Approximate values from a learned model for known or invented materials (not first-principles results).

MgAl2TeO6 (space group C2/c); ML-r2SCAN + spin-orbit coupling; SOC-corrected r2SCAN band gap: 3.65 eV
Ag3NbSe3S (space group R3m); ML-r2SCAN+rVV10; density-of-states mass of conduction electrons: 2.9 m_0